| formula | symmetry | case | functional | remark | result |
|---|---|---|---|---|---|
| monolayer MoS2 on AuIn2(111) | - | - | ML-r2SCAN+rVV10 | - | unrelaxed work of separation 0.47 J/m² |
| CdIn4Si4Se | R3m | cadmium on the indium site | ML-r2SCAN+rVV10 with HSE06 band edges | further charges may be stable | transition level above valence band (0/-1) 0.02 eV |
| amorphous (La2O3)0.481(HfO2)0.519 | - | - | ML-r2SCAN+rVV10 | a learned potential made the glass | formation energy -3.74 eV/atom |
| amorphous (Ta2O5)0.468(ZrO2)0.387(Al2O3)0.145 | - | - | ML-r2SCAN+rVV10 | a learned potential made the glass | density 6.63 g/cm³ |
| SrHBr (strontium hydride bromide) | Pnma | - | ML-r2SCAN+rVV10 | - | bulk modulus 36.3 GPa |
| CoCaO2 | R-3m | at 300 K | ML-r2SCAN+U | - | isotopically pure lattice thermal conductivity 8.0 W/(m K) |
| ZnSe2O5 | Pbcn | (111) surface | ML-r2SCAN+rVV10 | - | ionization energy 6.56 eV |
| Pr4Al2O9 | P21/c | neutral O vacancy, O-rich | ML-r²SCAN | - | defect formation energy 6.42 eV |
| amorphous Al0.48Ta0.33Si0.19O1.784N0.094 | - | - | ML-r2SCAN+rVV10 | a learned potential made the glass | Young's modulus 109 GPa |
| Cu2AgSbSe2S | P312 | - | ML-r²SCAN | - | hole mass 0.74 m_e |
| C5H3AgBrNO3S | C2/c | - | ML-r²SCAN | without LO-TO splitting | top optical phonon 3164 cm-1 |
| Fm-3m YH2(111) on Cmc21 SrBi2Ta2O9(100) | - | - | ML-r2SCAN+rVV10 | this method failed a lab check | work of separation 2.48 J/m² |